ML estimates (not calculations).

| Compound | Symmetry | System | Functional | Remark | Result |
|---|---|---|---|---|---|
| monoclinic F4 In1 Ti1 | C2/m | - | ML-r2SCAN and HSE06 | - | high-frequency relative permittivity 3.06 |
| Al0.68Hf0.2Si0.12O0.664N0.664 glass | - | - | ML-r²SCAN | a learned potential made the glass | ε(0) 12.0 |
| HfN/F-terminated diamond(111) | - | - | ML-r2SCAN with HSE06 band edges | this method failed a lab check | φ_Bn 0.58 eV |
| monoclinic As4 Fe1 Rh1 | P2/m | single Rh ↔ Fe site swap, charge: 0 | ML-r²SCAN | - | energy cost of swapping two nearby atoms 0.43 eV |
| MgGa2Te4 | I-4 | (102) surface | ML-PBEsol | - | IP 5.46 eV |
| tetragonal Al16 Cu3 Ga1 Pd12 | I-4m2 | - | ML-r²SCAN | - | compression modulus 150 GPa |
| Hf32As34Sb34 glass | - | - | ML-r2SCAN with HSE06's shift | a learned potential made the glass; this method failed a lab check | predicted Tauc optical gap 1.51 eV |
| Cd2ZnS3 | Cc | S vacancy, in the growth that favours it most | ML-r2SCAN with HSE06 band edges | further charges may be stable | defect formation energy with E_F halfway between the VBM and CBM 1.36 eV |
| orthorhombic Bi1 Ir2 O7 | Imm2 | - | ML-r²SCAN | - | orientation-averaged linear expansion coefficient α(300 K) 5.9 10⁻⁶/K |
| LaAgTeS | P21/c | - | ML-r²SCAN | - | ε_∞ (r2SCAN) 9.6 |
| (SiO2)0.75(Y2O3)0.131(Na2O)0.119 glass | - | - | ML-r²SCAN | a learned potential made the glass | ε(0) 7.35 |
| CaPd5P2 | Immm | (011) surface | ML-r²SCAN | - | specific surface energy 1.12 J/m^2 |
| orthorhombic Sc2 Se4 Sn1 | Cmcm | (010) face | ML-RPBE | - | RPBE adsorption energy of N 1.56 eV |
| Al3Si4Sb3 | P3 | at 300 K | ML-r2SCAN+rVV10 | - | isotopically pure lattice thermal conductivity 26.4 W/(m·K) |
| trigonal Al2 O6 W1 | P-31m | hydrogen in an interstitial position (H_i) | an ML model of the study of a defect (r2SCAN, against HSE06's band edges, with one trapped carrier's self-interaction removed) | further charges may be stable | ΔE_f of the defect at midgap under optimal growth conditions for its formation -0.08 eV |
| rhombohedral Al1 Ge1 Mg1 Nd1 Te2 | R-3m | - | ML-r²SCAN | 4f levels left out | predicted bandgap 0.30 eV |
| P51Te22Se27 glass | - | - | ML-r²SCAN | a learned potential made the glass | ε(0) 16.0 |
| Cr | Im-3m | dilute Te solute | ML-r²SCAN | - | enthalpy of dissolution of the solute from its elemental form 2.24 eV |
| Cs2FeSiSe4 | I-42m | (102) surface, from the bulk band edges | ML-HSE06 | - | IP 4.82 eV |
| YLaO3 | Pnma | - | ML-r²SCAN | - | ε(0) 35.5 |
| monoclinic Bi3 Mg4 O6 Sb2 | C2/m | oxygen vacancy diffusion, path: the easiest | ML-r2SCAN+U on a learned potential's paths | - | E_mig 1.22 eV |
| BeSiO3 on a 1L-MoS2 substrate | - | - | ML-r2SCAN with hybrid band edges | a learned potential made the glass; this method failed a lab check | conduction band offset (BeSiO3 minus MoS2) 3.19 eV |
| (SiO2)0.727(Ta2O5)0.136(MgO)0.136 glass | - | - | ML-r²SCAN | a learned potential made the glass | energy of formation per atom -2.92 eV per atom |
| trigonal Al1 La1 Ni1 Pd1 | P-3m1 | (10-12) face | ML-r²SCAN | - | workfunction 3.43 eV |